Learned estimates of DFT results for materials that may not exist (not calculations).

Al1 Pt1 Ta1 in R-3m
functional: ML-r2SCAN
maximum Drude plasma frequency: 2.93 eV

Y3Pd6Ag5 in Immm
functional: ML-r2SCAN
maximum Drude plasma frequency: 4.20 eV

Mn1 Pt4 in C2/m
functional: ML-r2SCAN
maximum Drude plasma frequency: 3.78 eV

La3 P2 Te1 in Immm
functional: ML-r2SCAN
maximum Drude plasma frequency: 3.68 eV

Ge1 In3 Ti12 in Pmmm
functional: ML-r2SCAN
maximum Drude plasma frequency: 2.52 eV

Fe6 Mo1 Nb1 in P4/mmm
functional: ML-r2SCAN
maximum Drude plasma frequency: 4.16 eV

La6TmZn15Pd9 in R-3m
functional: ML-r2SCAN
maximum Drude plasma frequency: 3.56 eV

Ba3 Cu4 Sn4 in Immm
functional: ML-r2SCAN
maximum Drude plasma frequency: 3.64 eV

Ag1 Au4 Mg2 Sn1 in R-3m
functional: ML-r2SCAN
maximum Drude plasma frequency: 7.07 eV

LaPuCu2Si2 in P-3m1
functional: ML-r2SCAN
maximum Drude plasma frequency: 2.12 eV

Ag1 Ba2 Mg2 in C2/c
functional: ML-r2SCAN
maximum Drude plasma frequency: 2.68 eV

GaHf4As3 in P63/mmc
functional: ML-r2SCAN
maximum Drude plasma frequency: 3.22 eV